Estimates from a network trained on simulations

compound & symmetry & theory & predicted band gap [eV] \\
\hline
cubic BRh$_{2}$W$_{3}$C$_{2}$ & F$\bar{4}$3m, #216 & ML-r²SCAN & 0.00 \\